Machine-learning estimates, not calculations

At the ML-r2SCAN+rVV10 level, a film of cubic TlBr(100) on tetragonal AgAlSe₂(101) shows a work of separation per unit area of 0.39 J/m². At the ML-r2SCAN+rVV10 level, a film of tetragonal TiAl₃(101) on hexagonal Tc(10-11) shows a work of separation per unit area of 4.53 J/m². At the ML-r2SCAN+rVV10 level, a film of trigonal TiS₂(0001) on chalcopyrite-type CuPN₂(100) shows a work of separation per unit area of 0.73 J/m². According to ML-r2SCAN+rVV10, a film of trigonal PtSe₂(0001) on cubic PrB₆(111) has a work of separation per unit area of 0.63 J/m². At the ML-r2SCAN+rVV10 level, a film of CuAu-type NbIr(110) on orthorhombic ZrPtGe(001) shows a work of separation per unit area of 4.23 J/m². According to ML-r2SCAN+rVV10, a film of B2 SmRh(110) on trigonal Co₂AlSi₂(0001) has a work of separation per unit area of 3.13 J/m². At the ML-r2SCAN+rVV10 level, a film of body-centered cubic Ta(111) on cubic ZrB₁₂(111) shows a work of separation per unit area of 5.72 J/m². According to ML-r2SCAN+rVV10, Pnma BaCl2(100) on Fm-3m BaSe(100) has a work of separation per unit area of 0.49 J/m². At the ML-r2SCAN+rVV10 level, a film of C49 ZrSi₂(001) on rhombohedral BaTiF₆(01-12) (remark: this method failed a lab check: work of separation) shows a work of separation per unit area of 0.76 J/m². At the ML-r2SCAN+rVV10 level, a film of cubic PbSe(100) on tetragonal RbN₃(101) shows a work of separation per unit area of 0.24 J/m². According to ML-r2SCAN+rVV10, a film of cubic YMg(100) on cubic HfN(100) has a work of separation per unit area of 1.91 J/m². At the ML-r2SCAN+rVV10 level, a film of hexagonal Pt₂B(0001) on cubic Nb₃Sn(111) shows a work of separation per unit area of 3.91 J/m².